## CuAu2SbTe4 (I-42m)
ML-r2SCAN+rVV10 results
volume-specific absorption cross-section σ_abs/V of a small sphere in H₂O (400–700 nm): 14.1 μm²/μm³

## SrSnAs2 (I4/mcm)
ML-r2SCAN+rVV10 results
volume-specific absorption cross-section σ_abs/V of a small sphere in H₂O (400–700 nm): 6.93 μm²/μm³